Si₃₀H₁₄CuF₈O₄ (P1̄) | ML-hybrid DFT (HSE06) | estimated E_gap: 1.45 eV
amorphous Y0.7Zr0.3O1.65 on 4H-SiC | ML-r²SCAN with hybrid band edges (remark: a learned potential made the glass; this method failed a lab check) | CBO (barrier for electrons): 0.16 eV